Q: What does ML-r²SCAN give for Na5LiB6O12 in C2?
A: The V/N is 10.6 Å3/atom.

Task: estimate the ML-r2SCAN+rVV10 result for LaCuBi2 in Cmcm, no. 63.
Answer: reflectance at a wavelength of 633 nm 53.5 %

Task: estimate the ML-r2SCAN+rVV10 result for Ba5GeBi2 in Pnma, no. 62.
Answer: electron effective mass along c 0.81 m0

Task: estimate the ML-r²SCAN result for Ti3Ag2 in I4/mmm, no. 139.
Answer: imaginary part of the interband dielectric function at 5 eV 5.96

Q: What does ML-r²SCAN give for Ca2Rh3Ni in P63/mmc, no. 194?
A: The reflectance at a wavelength of 633 nm is 64.9 %.

Q: What does ML-r²SCAN give for Hf2Se in P63/mmc?
A: The elastic constant C44 is 92.2 GPa.

Task: estimate the ML-r²SCAN result for Tl2HfTe3 in P21/m, no. 11.
Answer: elastic modulus 34.5 GPa

Task: estimate the ML-r2SCAN + SOC result for Ra3Sc2O5H2 in I4/mmm, no. 139.
Answer: valence-band spin-splitting constant 0.0000 eV Å

Q: What does ML-r²SCAN give for Y2Au2Si3 in Cmcm, no. 63?
A: The imaginary part of the interband dielectric function at 5 eV is 8.29.

Task: estimate the ML-r2SCAN+U result for MnW3(PSc4)6 in P1, no. 1.
Answer: elastic constant C33 144 GPa

Task: estimate the ML-r²SCAN result for La5Si3 in P63/mcm, no. 193.
Answer: ρλ product along the least favorable axis 49.9 ×10⁻¹⁶ Ω m²

Q: What does ML-r2SCAN+rVV10 give for Mg4GeSb2Te in I-42m, no. 121 (at 300 K)?
A: The frequency ω at which the normalized cumulative κL reaches 50% is 31.8 1/cm.

Q: What does ML-r²SCAN give for YZrMn4Ge4 in P4/mmm, no. 123?
A: The mass density is 6.74 g/cm^3.

Q: What does ML-r2SCAN+rVV10 and r2SCAN give for Ba3PoS2 in P-3m1?
A: The Fröhlich coupling constant α for electrons is 1.90.

Q: What does ML-r2SCAN with HSE06 band edges give for the O_F defect in BaGdGaTe2O6F4 in P-1, no. 2 (in the growth that favours it most) (remark: further charges may be stable)?
A: The E_form at the VBM (q = +2) is 0.15 eV.

Q: What does ML-HSE06 give for FeMoF6 in R-3, no. 148?
A: The electronic polarisability is 9.6 Å³ per formula unit.

Task: estimate the ML-r²SCAN result for CrPd4Au in C2/m.
Answer: elastic constant C66 71.9 GPa

Task: estimate the ML-r²SCAN result for Sr2Ag3InAl4 in P-4m2, no. 115.
Answer: imaginary part of the interband dielectric function at 1 eV 22.2

Task: estimate the ML-r2SCAN+U result for SrCa2Fe2O6 in I4/mmm, no. 139.
Answer: upper limit of the phonon spectrum 747 1/cm

Q: What does ML-r2SCAN with HSE06 band edges give for the v_Mg defect in MgInVO4 in P4122, no. 91 (in the growth that favours it most) (remark: further charges may be stable)?
A: The E_form at the VBM (q = +1) is 2.49 eV.

Task: estimate the ML-r2SCAN + SOC result for Hf3Pb2S8 in C2/m, no. 12.
Answer: spin splitting ΔEVB 0.00 meV

Q: What does ML-r2SCAN+rVV10 give for LaCaRh2Ge2 in P4mm?
A: The ρλ is 20.5 ×10⁻¹⁶ Ω m².

Q: What does ML-r²SCAN give for RbPb(HF2)3 in Pc, no. 7?
A: The VB1–VB2 splitting is 0.535 eV.

Task: estimate the ML-r2SCAN+U result for CsScF4 in P2/c (at 300 K).
Answer: phonon thermal conductivity for a grain size of 100 nm 1.16 W m-1 K-1